Machine-learning estimates, not calculations

estimated r2SCAN+rVV10 predicts that the Ni(001)/WO2(100) interface (remark: this method has passed no lab check, and failed one on pairs that react) has a work of separation of 2.59 J/m².